Surrogate-model predictions for materials that may not exist.

compound	space group	theory	result
BaO	P4/nmm	ML-r2SCAN+rVV10	average linear thermal expansion coefficient at 300 K 14.9 ppm/°C
Nd2CI	R-3m	ML-r2SCAN, quasi-harmonic to first order	α$_{V}$/3 at 300 K (r2SCAN) 12.3 ppm/°C
Cr$_{5}$B$_{4}$	Pnma	ML-r2SCAN, quasi-harmonic to first order	α$_{V}$/3 at 300 K (r2SCAN) 6.4 ppm/°C
RhIr$_{2}$Pt	P4mm	ML-r2SCAN, quasi-harmonic to first order	α$_{V}$/3 at 300 K (r2SCAN) 7.5 ppm/°C